Estimates for ideal, clean interfaces

Calculations on GdFeO3-type SrRuO$_{3}$ (010) on a monoclinic ZrSe$_{3}$ (001) substrate with estimated r2SCAN+rVV10 (remark: this method failed a lab check: work of separation) yield a work of separation of 0.8 J/m².

Calculations on orthorhombic MoP$_{2}$ (111) on a bcc Cs (111) substrate with estimated r2SCAN+rVV10 yield a work of separation of 0.9 J/m².

Calculations on I4/mcm Ta2Ni(110) on Pm-3m CsAu(110) with estimated r2SCAN+rVV10 (remark: this method failed a lab check: work of separation) yield a work of separation of 1.8 J/m².

With estimated r2SCAN+rVV10, we obtain for FeB-type ZrGe (001) on an A15 Nb$_{3}$Te (110) substrate a work of separation of 3.6 J/m².

Calculations on cubic Nb$_{3}$Pt (111) on a tetragonal Ir$_{3}$Si (001) substrate with estimated r2SCAN+rVV10 yield a work of separation of 5.3 J/m².

Calculations on La (001)/trigonal boria-structured B$_{2}$O$_{3}$ (01$\bar{1}$1) with estimated r2SCAN+rVV10 (remark: this method failed a lab check: a work of adhesion's change between two substrates) yield a work of separation of 0.9 J/m².

With estimated r2SCAN+rVV10, we obtain for Fm-3m Fe3Al(110) on P-43m Cu3TaSe4(110) (remark: this method failed a lab check: work of separation) a work of separation of 1.4 J/m².

Calculations on CuAu (101)/matlockite-structured LaOCl (001) with estimated r2SCAN+rVV10 (remark: this method failed a lab check: a work of adhesion's change between two substrates) yield a work of separation of 0.5 J/m².

Calculations on orthorhombic Cr$_{3}$C$_{2}$ (100) on a trigonal La$_{2}$O$_{2}$S (01$\bar{1}$1) substrate with estimated r2SCAN+rVV10 (remark: this method failed a lab check: work of separation) yield a work of separation of 1.8 J/m².

Calculations on P6/mmm LaCu2(10-11) on P21/c Pd7Se2(001) with estimated r2SCAN+rVV10 yield a work of separation of 3 J/m².

With estimated r2SCAN+rVV10, we obtain for Pm-3n Cr3Si(100) on P42/mnm MgF2(110) (remark: this method failed a lab check: work of separation) a work of separation of 0.8 J/m².

Calculations on Pm-3m PrHg(110) on Fd-3m YRh2(100) with estimated r2SCAN+rVV10 yield a work of separation of 2.9 J/m².